Properties predicted by machine learning for real and hypothetical materials (not simulated directly)

With ML-DFT (r2SCAN), we obtain for cobalt palladium boride (CoPd₄B) [C2/m] a ΔE_f of -0.1 eV per atom.
With ML-r2SCAN+rVV10, we obtain for the (0001) surface of Ti2Fe3Mo4 [P-3m1] an E_surf of 3.0 J m-2.
Calculations on amorphous Sb₇Se₅₃S₄₀ with ML-r2SCAN+rVV10 (remark: a learned potential made the glass) yield a material density of 3.5 g/cm3.
With ML-r2SCAN and r2SCAN+rVV10, we obtain for Zr2SiO6 [C2] a static dielectric constant ε_0 of 13.
Calculations on a (01-15) slab of titanium thallium carbide (Ti₁₂Tl₅C₈) [R3m] with ML-DFT (r2SCAN) yield a r2SCAN-calculated adsorption energy E_ads for H₂O of -1.1 eV.
Calculations on CoLiPO₄ [C2/c] (T = 300 K) with ML-r2SCAN+U yield a lattice thermal conductivity κ_pure of isotopically pure material of 7 W/m·K.
Calculations on the (211) surface of LaNbV2 [Pm-3m] with ML-DFT (r2SCAN) yield a work function of 3.1 eV.
Calculations on calcium iron iridium carbide (Ca₆Fe₄Ir₄C₃) [P4/mmm] with ML-r2SCAN, quasi-harmonic to first order yield a r2SCAN-calculated average linear thermal expansivity at T = 300 K of 9 ×10⁻⁶ K⁻¹.
Calculations on Al(001)/rock salt-structured NbC(001) with ML-r2SCAN+rVV10 (remark: this method failed a lab check) yield a W_sep of 1.8 J m-2.
Calculations on the GaAs–ZnSe₁₋ₓTeₓ (x = 0.1875) heterointerface on GaSb(001) with ML-HSE06 + SOC (remark: this method failed a lab check) yield a CBO (second layer − the first layer) of 0.6 eV.
Calculations on Mg vacancy in MgHg3S4 [P-43m] (in the growth that favours it most) with ML-r2SCAN+rVV10 with HSE06 band edges (remark: further charges may be stable) yield a formation energy (E_F = E_g/2) of 1.6 eV.
With ML-DFT (r2SCAN), we obtain for Si₃Ag₃Sb [Fm-3m] a bulk modulus B_0 of 82 GPa.
Calculations on P4mm BaTiO3(100) on P-62m SrP(10-10) with ML-r2SCAN+rVV10 (remark: this method failed a lab check) yield a W_sep of 1.6 J m-2.
Calculations on MoNdO₄Br [P-1] with ML-r2SCANh yield a ΔE_f of -2.7 eV per atom.
With ML-r2SCAN, quasi-harmonic to first order, we obtain for MoCoPt₆ intermetallic [C2/m] a r2SCAN-calculated average linear thermal expansivity at T = 300 K of 9 ×10⁻⁶ K⁻¹.
With ML-r2SCAN+rVV10, we obtain for CrCuP₂S₆ [P2₁/c] a hole eff. mass of 2.7 m0.
Calculations on Sn₃HgSbAs [P2₁/m] with ML-r2SCAN+rVV10 yield a bulk modulus B_0 of 42 GPa.
With ML-r2SCAN+rVV10, we obtain for amorphous 75.2Bi₂O₃–8.3Ta₂O₅–11ZrO₂–5.5HfO₂ (mol%) (remark: a learned potential made the glass) a material density of 8.3 g/cm3.
With ML-r2SCAN with HSE06 band edges, we obtain for a Se vacancy in CuLaTeSe [P2₁/c] (remark: further charges may be stable) a trap level E_t − E_v (0/+) of 0.6 eV.
Calculations on SnCdRbCsTe₄ [P-42c] with ML-r2SCAN+rVV10 (remark: without LO-TO splitting) yield a highest Γ-point phonon frequency of 188 cm^-1.
With ML-r2SCAN+rVV10, we obtain for the (102) surface of Li4TiSe4 [Pnma] (from the bulk band edges) an ionization potential of 5.7 eV.
Calculations on Eu3Zn6Cu3Ge4 [I4/mmm] with ML-DFT (r2SCAN) yield a modulus of rigidity of 48 GPa.
Calculations on a PtNi electrode on ZrO₂ with ML-DFT (r2SCAN) (remark: a learned potential made the glass) yield an unrelaxed work of separation of 1.8 J m-2.
With ML-r2SCAN+rVV10, we obtain for amorphous Sn₄₀S₅₂Te₈ (remark: a learned potential made the glass) a formation energy relative to the pure elements of -0.3 eV per atom.